Task: estimate the ML-r2SCAN+rVV10 result for Im-3m Cr(100) on P42/mnm GeO2(100).
Answer: shortest interfacial contact distance 1.9 Å